{"formula": "Sc2V2O7", "sg": "Fd-3m", "xc": "ML-r2SCAN+U", "largest frequency gap in the phonon band structure [1/cm]": 61}
{"formula": "P6/mmm LaGa2(10-12) on Pm-3m PbTiO3(110)", "xc": "ML-r2SCAN+rVV10", "interface dipole potential [eV]": -0.43}
{"formula": "YLuTi2Se2O5", "sg": "P2_1", "xc": "ML-r2SCAN+SOC", "k-linear spin-splitting coefficient of the valence band [eV Å]": 0.1287}
{"formula": "IrPd10PtAu8", "sg": "P3m1", "xc": "ML-r2SCAN", "minimum unscreened ħω_p over polarizations [eV]": 3.82}
{"formula": "NaMg3ZnB2N6", "sg": "R-3m", "xc": "ML-r2SCAN shifted to the HSE06 gap", "direct absorption onset at α = 10 μm⁻¹ [eV]": 1.61}
{"formula": "Tb2Ge2O7", "sg": "C2/m", "xc": "ML-r2SCAN and HSE06", "strongest IR peak position [1/cm]": 727}
{"formula": "Li(H2SO3)(HSO3)", "sg": "Pc", "xc": "ML-r2SCAN", "high-frequency polarizability α_∞ [Å³ per formula unit]": 10.5}
{"formula": "KMnSn3O8", "sg": "Cm", "xc": "ML-r2SCAN+U", "stiffness coefficient c33 [GPa]": 191}